Provenance: each value below was estimated by a machine-learned model emulating the named method, and none was calculated or measured. Some random noise has been added.

The ML-HSE06 data give the defect-pair binding energy (all species neutral, positive for attraction) for a defect pair in Si with C at a site normally held by Si next to one Zr atom in an interstitial position as about 0.25 eV.
ML-r2SCAN puts the dopant segregation energy (positive if the dopant prefers the semiconductor interior to every interface site) for interstitial Mn at the interface of Si(111) with an overlayer of Rh (fcc) (remark: an idealized interface) at -3.3 eV.
The ML-HSE06 result for the pair binding energy of a single Ni atom replacing Ge with substitutional Zn on the Ge site as its nearest neighbour in Ge (remark: all defects neutral) is 0.3 eV.
The ML-HSE06 value of the neutral-pair binding energy (positive when the pair is more stable than its separate neutral parts) for an interstitial Mo atom in the first coordination shell of Co occupying one Ga site in InGaAs2 (P-4m2) is 2.1 eV.
In the case of the amorphous Al2Si2O7/Ge(001) interface with the Cr interstitial (remark: an idealized interface; a learned potential made the glass), the segregation energy per dopant atom from ML-r2SCAN is about -1.75 eV.
For reference, the ML-r2SCAN impurity-modified work of separation for Ti2N(111) (anti-rutile structure) coated with Rh(001), with C at 2/3 monolayer coverage at the boundary (remark: not checked against measurements) is 3.2 J/m2.
Evaluating the work of separation (relaxed separated slabs minus the joined interface, per unit area, with the impurity on its preferred side) for the Cr(110)/TaN(001) (rock salt structure) interface after the addition of Ti at 5.2 atoms per nm² (remark: this method has passed no lab check, and failed one on pairs that react) with ML-r2SCAN+rVV10 gives 2.7 J/m2.
ML-r2SCAN+rVV10 puts the interfacial work of separation for Al-ended γ-LiAlO2-type LiAlO2(101) covered first with N at 4.8 atoms per nm² and then with In(101) (remark: this method failed a lab check: a work of adhesion's change between two substrates) at about 1.8 J/m2.
The ML-HSE06 data give the defect-pair binding energy (all species neutral, positive for attraction) for Li at a site normally held by Ge in the first coordination shell of O on the Si sublattice in SiGe, ordered as zinc blende (the real alloy is random) as 3.0 eV.
Going by ML-HSE06, the pair dissociation energy (energy needed to split the neutral pair into isolated neutral defects) for Si (Fd-3m) with the Cl interstitial sitting right next to interstitial Cr should be 0.6 eV.
The entry for the defect in silicon made by adding the W_i defect to a complex of one vacancy and two Se on adjoining lattice sites (remark: all defects neutral) records the ML-HSE06 interstitial-to-cluster binding energy as 2.0 eV.
This section concerns a single C interstitial at the interface of Si(111) with an overlayer of Lu (remark: an idealized interface), whose bulk-to-interface transfer energy (dopant energy at the best interface site minus that in the semiconductor) in ML-r2SCAN is about -3.09 eV.
The entry for the Zn_i defect at the Si(001) face beneath a layer of amorphous HfTiO4 (remark: an idealized interface; a learned potential made the glass) records the ML-r2SCAN dopant segregation energy as about -1.65 eV.
Next is Rh(111) on FeB-type TiSi(110) with 8.1e14 F atoms per square centimetre where the two meet (remark: not checked against measurements), where ML-r2SCAN puts the work of adhesion (energy per area to part the interface into relaxed surfaces, leaving the impurity where the energy is lower) at 2.4 J/m2.
Evaluating the neutral binding energy (referenced to the two isolated neutral defects, positive if pairing is favoured) for BeO with an interstitial Pt atom sitting right next to the B interstitial with ML-HSE06 gives 2.01 eV.
